Output of a DFT surrogate for possibly hypothetical materials

Compound  Theory  ΔG<sub>seg</sub> at grain boundaries [eV]
H in Au at 550 K  ML-r2SCAN meta-GGA  -0.14
Au with Se in solid solution (900 K)  ML-r2SCAN meta-GGA  -0.44
Sn in Ta at 500 K  ML-r2SCAN meta-GGA  -0.45
Ti with V in solid solution (850 K)  ML-r2SCAN meta-GGA  -0.24
Al in Ta at 900 K  ML-r2SCAN meta-GGA  -0.62
Sb in W at 900 K  ML-r2SCAN meta-GGA  -1.80
Br in Cu at 500 K  ML-r2SCAN meta-GGA  -1.15
Ir with Sb in solid solution (600 K)  ML-r2SCAN meta-GGA  -1.05
Os in W at 550 K  ML-r2SCAN meta-GGA  -1.24
Mo with Te in solid solution (550 K)  ML-r2SCAN meta-GGA  -1.37
Ag with Sn in solid solution (400 K)  ML-r2SCAN meta-GGA  -0.17
Sb in Cu at 400 K  ML-r2SCAN meta-GGA  -0.75
Cu with Hf in solid solution (900 K)  ML-r2SCAN meta-GGA  -0.82
Co with Mg in solid solution (650 K)  ML-r2SCAN meta-GGA  -0.52
Pt solute in hcp Co at 750 K  ML-r2SCAN meta-GGA  -0.24
Ag with O in solid solution (900 K)  ML-r2SCAN meta-GGA  -0.32
Co with P in solid solution (550 K)  ML-r2SCAN meta-GGA  -0.88
S solute in hcp Co at 900 K  ML-r2SCAN meta-GGA  -0.92
H in Ir at 600 K  ML-r2SCAN meta-GGA  -0.57
Ni with Hg in solid solution (700 K)  ML-r2SCAN meta-GGA  -0.79
Cu in Rh at 450 K  ML-r2SCAN meta-GGA  -0.23
Cu with Rh in solid solution (500 K)  ML-r2SCAN meta-GGA  -0.13
Cu with Sr in solid solution (450 K)  ML-r2SCAN meta-GGA  -1.99
Mo with H in solid solution (850 K)  ML-r2SCAN meta-GGA  -0.80
Ti with Zr in solid solution (450 K)  ML-r2SCAN meta-GGA  -0.17
Na in Ru at 600 K  ML-r2SCAN meta-GGA  -0.94
Mo with P in solid solution (750 K)  ML-r2SCAN meta-GGA  -1.78
Mo with Nb in solid solution (550 K)  ML-r2SCAN meta-GGA  -0.14
Rh with Bi in solid solution (650 K)  ML-r2SCAN meta-GGA  -0.93
Au with N in solid solution (800 K)  ML-r2SCAN meta-GGA  -0.30
Ta with Ti in solid solution (500 K)  ML-r2SCAN meta-GGA  -0.41
In in Al at 900 K  ML-r2SCAN meta-GGA  -0.49